- ScRuIrAl (F-43m), (100) surface: ML-r2SCAN meta-GGA γ$_{surf}$ 2.45 J m-2
- melt-quenched amorphous SiO$_2$-Al$_2$O$_3$-Ta$_2$O$_5$ (molar ratio 85.1:10.9:4): ML-r2SCAN meta-GGA (remark: a learned potential made the glass) predicted E$_g$ (with band tails) 4.20 eV
- Ag$_2$Mg$_5$Sb$_4$ (#82), (301)-oriented surface: ML-r2SCAN meta-GGA ionization energy 4.59 eV
- NbSc$_4$N$_4$ (#87): ML-r2SCAN meta-GGA bulk resistivity at room temperature 38.1 uOhm cm
- NaCaSrFCl4 (P21/c): ML-HSE06 hybrid DFT predicted bandgap energy 6.92 eV
- Zn$_2$PtHf (#63): ML-HSE06 hybrid DFT predicted bandgap energy 0.00 eV
- melt-quenched amorphous La$_2$O$_3$-Nb$_2$O$_5$-ZrO$_2$-SiO$_2$ (molar ratio 51.7:17.8:23.7:6.8): ML-r2SCAN+rVV10 (remark: a learned potential made the glass) formation energy -3.56 eV/atom
- Rb3Sc3UF17 (P21): ML-r2SCAN meta-GGA m$_h$* 48 m_0
- melt-quenched amorphous Si$_{0.86}$In$_{0.14}$O$_{0.72}$N$_{0.81}$: ML-r2SCAN with HSE06's shift (remark: a learned potential made the glass; this method failed a lab check) predicted Tauc-plot optical bandgap 4.06 eV
- CdTe(110)/SeO$_2$(100): ML-r2SCAN+rVV10 with HSE06 band edges valence-band edge of CdTe above that of SeO$_2$ 3.60 eV
- amorphous Al66Ca21Si13 oxide: ML-r2SCAN with HSE06's shift (remark: a learned potential made the glass; this method failed a lab check) predicted Tauc-plot optical bandgap 5.78 eV
- Mg$_{0.4375}$Cd$_{0.5625}$Te/Cd$_{0.1875}$Zn$_{0.8125}$Te on Zn$_{0.375}$Cd$_{0.625}$Te(001): ML-HSE06 + SOC (remark: this method failed a lab check) valence-band edge of Cd$_{0.5625}$Mg$_{0.4375}$Te above that of Zn$_{0.8125}$Cd$_{0.1875}$Te -0.36 eV
- Nb$_3$TaAg$_4$O$_{12}$ (#146), hydrogen replacing oxygen ($\mathrm{H_{O}}$): an ML model of the study of a defect (r2SCAN, against HSE06's band edges) (remark: further charges may be stable) ΔH$_f$ of the defect at E$_F$ = E$_{VBM}$ + E$_g$/2 in its most favorable growth limit 1.49 eV
- InAu$_2$Zr$_3$ (#123), (103)-oriented surface: ML-r2SCAN meta-GGA E$_{vac}$ − E$_F$ 4.05 eV
- AuScSi (#194), (11$\bar{2}$0)-oriented surface: ML-r2SCAN meta-GGA E$_{vac}$ − E$_F$ 4.43 eV
- Pd5MgBi3 (P63/mcm), (10-10) surface: ML-r2SCAN meta-GGA E$_{vac}$ − E$_F$ 4.27 eV
- CsH(100) covered by YB$_2$(10$\bar{1}$0): ML-r2SCAN+rVV10 with HSE06 band edges (remark: this method failed a lab check) electron barrier height 0.93 eV
- In$_{0.1875}$Al$_{0.125}$Ga$_{0.6875}$As/Al$_{0.9375}$In$_{0.0625}$P on Al$_{0.625}$Ga$_{0.375}$P(001): ML-HSE06 + SOC (remark: this method failed a lab check) valence-band edge of In$_{0.1875}$Al$_{0.125}$Ga$_{0.6875}$As above that of In$_{0.0625}$Al$_{0.9375}$P 1.24 eV
- PbIn2I2Br2 (C2/m): ML-r2SCAN+rVV10 conduction-band effective mass 0.41 m_0
- PaRb$_2$I$_5$Br (#107): ML-r2SCAN+rVV10 m$_h$* 35 m_0
- ScB$_2$/SiGe(110) interface: ML-r2SCAN with HSE06 band edges (remark: this method failed a lab check) electron barrier height 0.65 eV
- Co$_6$NiBi$_2$ (#162): ML-r2SCAN+U bulk modulus B$_0$ 76 GPa
- SrMgIn2O5 (Cmcm), (011) surface: ML-r2SCAN meta-GGA γ$_{surf}$ 1.23 J m-2
- ZnAu$_3$Sr (#129), strontium vacancy ($\mathrm{V_{Sr}}$) diffusion, path: the easiest: ML-r2SCAN on a learned potential's paths migration energy ΔE$_m$ 1.33 eV
- amorphous SiO$_2$/HfO$_2$ with a mixed-oxide dipole layer (75% B, 25% Be): ML-r2SCAN meta-GGA (remark: a learned potential made the glass; this method failed a lab check; the HfO2 is largely crystalline) threshold-voltage change (ΔV$_{TH}$) -0.054 V
- melt-quenched amorphous Si$_{0.55}$B$_{0.45}$O$_{0.74}$N$_{0.69}$: ML-r2SCAN+rVV10 (remark: a learned potential made the glass) elastic modulus 109 GPa
- Pa$_3$NiS$_6$ (#182), (0001)-oriented surface: ML-r2SCAN meta-GGA γ$_{surf}$ 0.55 J m-2
- Zr$_{10}$Ge$_3$B$_3$ (#82): ML-DFT (PBEsol) formation energy per atom -0.67 eV/atom
- Sn$_6$In$_4$Ca$_5$ (#36), (110)-oriented surface: ML-DFT (PBEsol) γ$_{surf}$ 0.64 J m-2
- KF(100)/hexagonal MoS$_2$(0001): ML-r2SCAN+rVV10 with HSE06 band edges valence-band edge of KF above that of MoS$_2$ -2.28 eV
- zinc tantalate (ZnTa$_2$O$_6$) (#1), neutral vacancy on the oxygen sublattice ($\mathrm{V_{O}}$), O-rich regime: ML-r2SCAN meta-GGA defect formation energy 5.48 eV
- Sc$_6$As$_2$PSe$_3$ (#12): ML-r2SCAN meta-GGA modulus of rigidity 60 GPa